About these data: all values are estimated by a machine-learned model of the named method and are neither calculated nor measured. Some random noise has been added.

The binding energy Eb for neutral pair from neutral constituents (positive = bound) that ML-estimated HSE06 assigns to Br on C's site next to interstitial Fe in 4H-SiC (P63mc) is 0.92 eV.
Next is a nearest-neighbor O_S–Te_S pair in 2H-tungsten disulfide, where ML-estimated HSE06 puts the association energy (neutral pair from neutral constituents, positive if bound) at about 0.14 eV.
In ML-estimated HSE06, the Eb for neutral pair from neutral constituents (positive means attraction) associated with Sc_{N}–S_{i} in sinoite (Si2N2O) is 4.01 eV.
In ML-estimated HSE06, the pair binding energy (neutral defects, positive means attraction) associated with Li on B's site next to interstitial Li in BN (F-43m) is 5.7 eV.
